Properties predicted by machine learning for known or invented materials

SrHfSnS5 (space group Cmc21), Fe on Sn's site, in the growth that favours it most / ML-r2SCAN with HSE06 band edges (remark: further charges may be stable) / formation energy (EF = Eg/2) 0.90 eV
scheelite-structured PbWO₄(101)/Pb(111) interface / ML-r2SCAN+rVV10 with HSE06 band edges / n-type barrier height 1.77 eV